compound & space group & case & method & surface energy γ [J/m2] \\
\hline
Sc$_{7}$TiV$_{7}$O$_{28}$(CO$_{4}$) & Fmm2 & (101) surface & ML-DFT (r2SCAN) & 0.75 \\
As23N2S24Br23 & P1 & (20-1) surface & ML-r²SCAN+rVV10 & 0.18 \\
CrPoI(01$\bar{1}$1) & P$\bar{3}$m1 & - & ML-r²SCAN+rVV10 & 0.35 \\
Ba3P4O12 & Im-3m & (100) surface & ML-r²SCAN+rVV10 & 0.38 \\
Tb$_{6}$InAg$_{2}$(211) & Immm & - & ML-DFT (r2SCAN) & 1.10 \\
YGePo(0001) & P$\bar{3}$m1 & - & ML-DFT (r2SCAN) & 0.04 \\
MgMnAlO$_{4}$(010) & Imma & - & ML-DFT (r2SCAN) & 1.29 \\
HfTa$_{7}$Nb$_{8}$C$_{16}$(10$\bar{3}$) & P$\bar{1}$ & - & ML-DFT (r2SCAN) & 1.62 \\